ML-r2SCAN gives Na₄SiSn₃Ru₄O₂₀ (C2/c, no. 15) a G of 57 GPa. ML-r2SCAN gives Au₁₁TiBi₅ (Cm, no. 8) a bulk elastic modulus of 87 GPa. ML-r2SCAN+rVV10 with HSE06 band edges gives Pt₃Sn(111) deposited on SrF₂(111) (fluorite structure) an n-SBH of 4.1 eV. ML-r2SCAN+rVV10 gives LaZn(111) [Pm-3m] covered by YPtSb(110) [F-43m] (remark: this method failed a lab check) an interfacial work of separation of 2.3 J/m². ML-r2SCAN+rVV10 gives glassy strontium tantalum oxide (Sr₀.₆₁Ta₀.₃₉O₁.₅₈₅) (remark: a learned potential made the glass) a Young's modulus of 63 GPa. ML-r2SCAN gives the IrTe₂/diamond(111) interface an interfacial energy of 3.7 J/m². ML-r2SCAN gives BaZnB₂O₅ (C2, no. 5) an electron effective mass of 0.5 m_0. ML-r2SCAN with HSE06 band edges gives the Ti₂AlN/Ge(001) interface (remark: this method failed a lab check) an n-SBH of 0.5 eV.